crystal & method & remark & interface separation energy [J/m^2] \\
\hline
film of Cu$_{3}$Al(001) on ScAs(100) & ML-r2SCAN+rVV10 & this method failed a lab check & 1.56 \\
film of NbAs(001) on TiSi$_{2}$(010) [Fddd] & ML-r2SCAN+rVV10 & this method failed a lab check & 3.91 \\
film of Ta(100) on KMgF$_{3}$(100) & ML-r2SCAN+rVV10 & this method failed a lab check & 0.84 \\
film of GdGaO$_{3}$(100) on trigonal Si$_{3}$N$_{4}$(10$\bar{1}$0) & ML-r2SCAN+rVV10 & this method failed a lab check & 3.13 \\
P6/mmm YGa2(10-11) on Pbca HfO2(010) & ML-r2SCAN+rVV10 & this method failed a lab check & 1.65 \\
Fm-3m HfN(100) on R-3 Y6WO12(10-11), fit 2 & ML-r2SCAN+rVV10 & this method failed a lab check & 1.93 \\
film of NbIr(101) on RuSb$_{2}$(010) & ML-r2SCAN+rVV10 & this method failed a lab check & 2.52 \\
film of Tb(0001) on SiC(110) [F$\bar{4}$3m] & ML-r2SCAN+rVV10 & this method failed a lab check & 3.67 \\
film of Sr$_{4}$As$_{2}$O(001) on InSb(110) & ML-r2SCAN+rVV10 & this method failed a lab check & 0.58 \\
film of NaI(100) on Gd$_{2}$Ti$_{2}$O$_{7}$(100) & ML-r2SCAN+rVV10 & this method failed a lab check & 0.55 \\
film of HfGe$_{2}$(010) on NbAu$_{2}$(11$\bar{2}$0) & ML-r2SCAN+rVV10 & this method failed a lab check & 3.36 \\
film of SnO$_{2}$(101) on NdRhS$_{3}$(001) [Pnma] & ML-r2SCAN+rVV10 & this method failed a lab check & 1.40 \\
film of RbYS$_{2}$(0001) on Hf$_{3}$AlN(001) & ML-r2SCAN+rVV10 & this method failed a lab check & 0.27 \\
P-6m2 MoC(10-10) on Fm-3m Cu(110), fit 4 & ML-r2SCAN+rVV10 & this method failed a lab check & 3.43 \\
Fm-3m CoSi2(111) on Fm-3m PtIn2(111) & ML-r2SCAN+rVV10 & this method failed a lab check & 1.89 \\
film of CdBr$_{2}$(0001) [4H polytype] on Rb$_{2}$O(110), fit 3 & ML-r2SCAN+rVV10 & this method failed a lab check & 0.31 \\
film of V$_{6}$Si$_{5}$(110) on ZrSnTe$_{4}$(103) [I4$_{1}$/a] & ML-r2SCAN+rVV10 & this method failed a lab check & 1.62 \\
P63/mmc TaS2(0001) on I-4 Ni3P(110) & ML-r2SCAN+rVV10 & this method failed a lab check & 1.28 \\
film of Cu$_{2}$S(101) on Ag(100) & ML-r2SCAN+rVV10 & this method failed a lab check & 1.39 \\
film of Re(10$\bar{1}$0) on GaF$_{3}$(11$\bar{2}$0) & ML-r2SCAN+rVV10 & this method failed a lab check & 1.42 \\
film of Hf(0001) on Ag$_{3}$PS$_{4}$(010) & ML-r2SCAN+rVV10 & this method failed a lab check & 3.05 \\
film of BaNbO$_{3}$(100) on GdSb(100) & ML-r2SCAN+rVV10 & this method failed a lab check & 1.32 \\
Fm-3m Al(100) on I41/amd Sn(100) & ML-r2SCAN+rVV10 & this method failed a lab check & 1.30 \\
film of CuGaSe$_{2}$(110) on La$_{2}$Si$_{2}$O$_{7}$(001) & ML-r2SCAN+rVV10 & this method failed a lab check & 0.80 \\
film of AlTi$_{4}$N$_{3}$(0001) on cubic NbAs(100) & ML-r2SCAN+rVV10 & this method failed a lab check & 3.73 \\
film of TbMg(100) on Ga(001) & ML-r2SCAN+rVV10 & this method failed a lab check & 2.87 \\
film of TiSb$_{2}$(110) on Nd$_{2}$O$_{2}$S(0001) & ML-r2SCAN+rVV10 & this method failed a lab check & 0.98 \\
P63/mmc Nd(0001) on Pbam Bi2Al4O9(010) & ML-r2SCAN+rVV10 & this method failed a lab check & 3.51 \\
Pna21 ZnGeN2(100) on F-43m ScNiSb(110), fit 2 & ML-r2SCAN+rVV10 & this method failed a lab check & 2.02 \\
C2/m NbAs2(10-1) on P63/mmc MoTe2(0001) & ML-r2SCAN+rVV10 & this method failed a lab check & 0.37 \\
film of hexagonal Si$_{3}$N$_{4}$(10$\bar{1}$0) on Zn$_{3}$P$_{2}$(101) & ML-r2SCAN+rVV10 & this method failed a lab check & 1.77 \\
P63/mmc PtSn(10-10) on R-3c Ga2O3(01-12) & ML-r2SCAN+rVV10 & this method failed a lab check & 0.97 \\